Predictions of a model fitted to DFT for known or invented materials (not calculations):

Q: What does ML-HSE06+D3 give for orthorhombic BiLiS2 [Pnma]?
A: The optical dielectric constant is 7.10.